Rough figures, taken from calculations and perturbed at random.

Question: For Lu on Hf's site next to Y on Hf's site in monoclinic HfO2 (P21/c), what is the lowest total energy found for defects 4.54 Å apart minus that of the nearest pair in the -2 charge state in approximate DFT-r2SCAN? Answer: about 0.1 eV.
In this work, the lowest total energy found for defects 4.87 Å apart minus that of the nearest pair in the 0 charge state for a nearest-neighbor Ca_Hf–V_O pair in monoclinic HfO2 (P21/c) at the approximate DFT-r2SCAN level is 1.10 eV.
Within the approximate DFT-r2SCAN approximation, the lowest total energy found for defects 3.79 Å apart minus that of the nearest pair in the -2 charge state for a nearest-neighbor N_O–N_O pair in corundum (Al2O3) takes the value -0.14 eV.
Evaluating the lowest total energy found for defects 4.94 Å apart minus that of the nearest pair in the -2 charge state for a nearest-neighbor Ga_Zr–N_O pair in monoclinic ZrO2 (P21/c) with approximate DFT-r2SCAN gives about 0.0 eV.
We report the approximate DFT-r2SCAN lowest total energy found for defects 3.96 Å apart minus that of the nearest pair in the 0 charge state for a nearest-neighbor Ca_Zr–V_O pair in monoclinic ZrO2 (P21/c) as about 0.95 eV.
The approximate DFT-r2SCAN result for the lowest total energy found for defects 4.76 Å apart minus that of the nearest pair in the +4 charge state of a nearest-neighbor V_O–V_O pair in tetragonal rutile SnO2 (remark: v_O–v_O(+4) may not be converged) is about -0.11 eV.
This section concerns a nearest-neighbor Zr_In–V_O pair in bixbyite In2O3, whose lowest total energy found for defects 4.3 Å apart minus that of the nearest pair in the +3 charge state in approximate DFT-r2SCAN is -0.53 eV.
As for a nearest-neighbor F_O–V_O pair in tetragonal TiSrO3 (I4/mcm) (remark: sensitive to the host's soft mode; the perfect host can distort, which the reference lacks), the lowest total energy found for defects 4.9 Å apart minus that of the nearest pair in the +3 charge state with approximate DFT-r2SCAN comes out at about 0.07 eV.
The value we adopt for the approximate DFT-r2SCAN lowest total energy found for defects 4.01 Å apart minus that of the nearest pair in the -2 charge state of a nearest-neighbor B_Ge–Ga_Ge pair in Ge is -0.12 eV.
In approximate DFT-r2SCAN, the lowest total energy found for defects 3.56 Å apart minus that of the nearest pair in the +2 charge state associated with a nearest-neighbor Cl_O–Si_Al pair in alpha-Al2O3 is about -0.24 eV.
Turning to a nearest-neighbor In_Si–N_Si pair in Si, the approximate DFT-r2SCAN lowest total energy found for defects 3.85 Å apart minus that of the nearest pair in the 0 charge state amounts to about 1.2 eV.
Going by approximate DFT-r2SCAN, the lowest total energy found for defects 4.52 Å apart minus that of the nearest pair in the -1 charge state for a nearest-neighbor N_Si–Pt_Si pair in Si (remark: N_Si–Pt_Si(-1) has rearranged away from the named sites) should be 1.74 eV.
